ML-r2SCAN gives tetragonal LiBe$_7$Sn$_8$As$_{16}$ (space group I-4, No. 82) a plasma energy ħω_p of 2.15 eV.
ML-r2SCAN predicts that orthorhombic Ni$_3$Ir$_{12}$Pd$_8$W$_2$ (space group Immm, No. 71) has a plasma energy ħω_p of 3.89 eV.
ML-r2SCAN predicts that tetragonal La$_4$Al$_2$Ag$_2$GeIr$_6$ (space group P4/mmm, No. 123) has a plasma energy ħω_p of 3.24 eV.
ML-r2SCAN+rVV10 gives monoclinic MnV$_2$ZnCr$_2$Te$_8$ (space group P2, No. 3) a plasma energy ħω_p of 0.91 eV.
ML-r2SCAN+rVV10 gives orthorhombic Sn$_3$AsS$_2$ (space group Immm, No. 71) a plasma energy ħω_p of 4.53 eV.
ML-r2SCAN predicts that orthorhombic Y$_2$Hf$_2$ScRu$_3$ (space group Pca2$_1$, No. 29) has a plasma energy ħω_p of 2.80 eV.
ML-r2SCAN gives rhombohedral Ru$_3$Se$_3$O$_4$ (space group R-3m, No. 166) a plasma energy ħω_p of 2.32 eV.
ML-r2SCAN gives Zr5Zn3Ag10Pt3 (space group Pnma) a plasma energy ħω_p of 2.58 eV.
ML-r2SCAN gives Ni5Cu2Sn (space group I4/mmm) a plasma energy ħω_p of 3.93 eV.
ML-r2SCAN gives orthorhombic Zr$_6$Ni$_5$Tl (space group Immm, No. 71) a plasma energy ħω_p of 3.26 eV.
ML-r2SCAN predicts that orthorhombic LaNi$_2$Al$_3$ (space group Cmcm, No. 63) has a plasma energy ħω_p of 3.12 eV.
ML-r2SCAN predicts that VCr5Si2 (space group P-3m1) has a plasma energy ħω_p of 3.30 eV.